| compound | space group | method | long-wavelength index of refraction |
|---|---|---|---|
| C12H10ClFBr2O2 | P-1 | ML-r²SCAN+rVV10 shifted to the HSE06 gap | 1.8 |